Estimated by a model fitted to DFT

Within surrogate r2SCAN+rVV10, P6/mmm LaCu2(0001) on Fm-3m Rb2Se(111) (remark: this method failed a lab check: work of separation) is found to have a work of separation of 0.45 J/m².
Within surrogate r2SCAN+rVV10, Hf$_3$Si$_2$(100) grown on CoGa(110) is found to have a work of separation of 3.42 J/m².
Within surrogate r2SCAN+rVV10, RuTe$_2$(100) grown on AgLaOS(001) is found to have a work of separation of 0.96 J/m².
Within surrogate r2SCAN+rVV10, Cu(110) grown on ZrGe(001) is found to have a work of separation of 2.66 J/m².
Fm-3m NaF(100) on P4/nmm NdSF(001) was studied in surrogate r2SCAN+rVV10, where its work of separation equals 0.35 J/m².
ScAl$_3$(100) grown on FePt(001) was studied in surrogate r2SCAN+rVV10, where its work of separation equals 3.92 J/m².
Ta$_2$AlC(0001) grown on GaP(110) was studied in surrogate r2SCAN+rVV10 (remark: this method failed a lab check: work of separation), where its work of separation equals 3.39 J/m².
Ta-terminated Ta$_2$N(10−11) with an Ir(001) overlayer was studied in surrogate r2SCAN+rVV10 (remark: this method has passed no lab check, and failed one on pairs that react), where its work of separation equals 6.15 J/m².